Within ML-r2SCAN on a learned potential's paths, oxygen diffusion via vacancies in HfSnO4 (P-1, #2) (ion charge: -2, path: the easiest) is found to have a migration barrier of 0.93 eV. Within ML-r2SCAN+rVV10 on a learned potential's paths, In migration by the interstitial mechanism in In7GaP8 (F-43m) (charge: 3, path: the easiest) is found to have a migration barrier of 0.94 eV. Scandium diffusion via vacancies in Sc2O3 (scandium oxide) (P-3m1, #164) (ion charge: 3, path: the easiest) was studied in ML-r2SCAN on a learned potential's paths, where its migration barrier equals 1.95 eV. Beryllium diffusion via vacancies in Cu2Be5SiO8 (P2/m, #10) (ion charge: 2, path: the easiest) was studied in ML-HSE06 on a learned potential's paths, where its migration barrier equals 1.50 eV. Silver diffusion via vacancies in AgGaSe2 (silver gallium selenide) (I-42d, #122) (ion charge: 1, path: the easiest) was studied in ML-HSE06 on a learned potential's paths, where its migration barrier equals 0.49 eV. Cs_i diffusion in CsZn5Cl11 (C2/m, #12) (ion charge: 1, path: the easiest) was studied in ML-r2SCAN+rVV10 on a learned potential's paths, where its migration barrier equals 0.54 eV. Within ML-HSE06 on a learned potential's paths, Cd_i diffusion in CdSnP2 (cadmium tin phosphide) (I-42d, #122) (ion charge: 2, path: the easiest) is found to have a migration barrier of 0.40 eV. O migration by the vacancy mechanism in SZrO4 (P-4m2) (charge: -2, path: the easiest) was studied in ML-HSE06 on a learned potential's paths, where its migration barrier equals 0.63 eV. Within ML-r2SCAN on a learned potential's paths, Ge migration by the interstitial mechanism in Sc3Ge4 (Cmcm) (path: the easiest) is found to have a migration barrier of 0.32 eV. Within ML-r2SCAN on a learned potential's paths, calcium diffusion via vacancies in Ca2GeO4 (calcium orthogermanate) (P21/c, #14) (ion charge: 2, path: the easiest) is found to have a migration barrier of 1.31 eV. As_i diffusion in As2Te3 (arsenic telluride) (P31, #144) (ion charge: 3, path: the easiest) was studied in ML-HSE06 on a learned potential's paths, where its migration barrier equals 0.53 eV. Calcium diffusion via vacancies in Ca5Ga2 (Ibam, #72) (path: the easiest) was studied in ML-r2SCAN on a learned potential's paths, where its migration barrier equals 0.35 eV.